{"formula": "P-43m Cu3TaS4(100) on Pnma LaYO3(100)", "xc": "ML-r2SCAN+rVV10 with HSE06 band edges", "conduction band step from LaYO₃ to Cu₃TaS₄ [eV]": -2.49}
{"formula": "fergusonite GdNbO₄(010)/rock-salt MgO(100) interface", "xc": "ML-r2SCAN+rVV10 with HSE06 band edges", "remark": "4f levels left out", "conduction band step from MgO to GdNbO₄ [eV]": -2.91}
{"formula": "rhombohedral NaLuS₂(101̄4)/cubic LaAlO₃(110) interface", "xc": "ML-r2SCAN+rVV10 with HSE06 band edges", "conduction band step from LaAlO₃ to NaLuS₂ [eV]": 0.33}
{"formula": "Fm-3m MgS(100) on P63mc ZnO(11-20)", "xc": "ML-r2SCAN+rVV10 with HSE06 band edges", "conduction band step from ZnO to MgS [eV]": 2.06}